Properties predicted by machine learning for possibly hypothetical materials.

ML-r2SCAN run on Ac4Ru6O19 [No. 197] finished: lowest energy among non-FM spin configurations, referenced to FM = -15 meV per magnetic atom
ML-r2SCAN run on Y6InS4 [No. 63] finished: elastic tensor component C66 = 68.8 GPa